Compound  Symmetry  Theory  Remark  top zone-centre optical mode [cm^-1]
monoclinic MgGaBiAt6  P2_1/m, monoclinic  ML-hybrid DFT (HSE06)  without LO-TO splitting  224
tetragonal Gd2Bi4Pb2S2O11  I4/mmm, tetragonal  ML-DFT (r2SCAN)  without LO-TO splitting  699
monoclinic strontium bismuth niobium sulfide (Sr2BiNbS6)  P2_1/c, monoclinic  ML-DFT (r2SCAN)  without LO-TO splitting  365
Zn4CO  R3m  ML-DFT (r2SCAN)  without LO-TO splitting  835